Neural-network predictions (not first-principles results)

At the ML-r2SCAN with HSE06's shift level, amorphous Ga–Sb–Te–S (36 at.% Ga, 9 at.% Sb, 21 at.% Te and 34 at.% S) (remark: a learned potential made the glass; this method failed a lab check) shows a predicted Tauc gap of 1.2 eV.
According to an ML model of a dielectric-dependent hybrid with spin–orbit coupling, the CaSnO3/BiAlO3 heterojunction on a (001) PrScO3 substrate (remark: this method failed a lab check) has a valence band offset ΔE_v (positive if lower in the second layer) of -1.3 eV.
At the ML-r2SCAN+rVV10 with HSE06 band edges level, I4/mmm Ba2PbO4(001) on R-3m KSmS2(10-14) (remark: 4f levels left out) shows a valence band offset ΔE_v (positive if lower in the substrate) of -1.4 eV.
At the ML-DFT (r2SCAN) level, the A15 Ta3Sn (110) surface shows a work function Φ of 4.4 eV.
At the ML-r2SCAN with HSE06 band edges level, a cadmium-on-sodium antisite in hexagonal NaCdAs in P63mc (remark: further charges may be stable) shows a (0/-) acceptor level above the valence band of 0.6 eV.
According to ML-DFT (r2SCAN), the monoclinic C6H6N2O4S (001) surface in P21 has an ionization energy of 6.3 eV.
According to ML-r2SCAN+rVV10, the orthorhombic Tl2CdF4 (001) surface in Pnma has a specific surface energy of 0.3 J m-2.
According to ML-DFT (r2SCAN), Ir6ZnAs4Al in P1 has a predicted E_g of 0.0 eV.